Surrogate-model predictions

According to ML-r²SCAN+rVV10, orthorhombic ZrSi(010)/tetragonal TaTe4(110) has an ideal work of separation of 0.79 J m-2.
At the ML-r²SCAN+rVV10 level, orthorhombic NbB(111)/palmierite-type Sr3V2O8(01-12) (remark: this method failed a lab check: work of separation) shows an ideal work of separation of 1.36 J m-2.
At the ML-r²SCAN+rVV10 level, cubic Ir(111)/hexagonal TiSe(10-10) shows an ideal work of separation of 3.11 J m-2.
At the ML-r²SCAN+rVV10 level, ZrSi2-type HfGe2(021)/B2 VTc(111) shows an ideal work of separation of 4.07 J m-2.
At the ML-r²SCAN+rVV10 level, P63/mmc Ru(10-11) on P4/mmm TaRu(110) shows an ideal work of separation of 5.8 J m-2.
According to ML-r²SCAN+rVV10, Pnnm CuSe2(101) on P4/nmm PrOCl(001) (remark: this method failed a lab check: work of separation) has an ideal work of separation of 0.29 J m-2.
At the ML-r²SCAN+rVV10 level, P6/mmm LaGa2(10-11) on P21/m HfS3(001) (remark: this method failed a lab check: work of separation) shows an ideal work of separation of 1.04 J m-2.
According to ML-r²SCAN+rVV10, fluorite-type NiSi2(110)/tetragonal AgInSe2(101) (remark: this method failed a lab check: work of separation) has an ideal work of separation of 0.92 J m-2.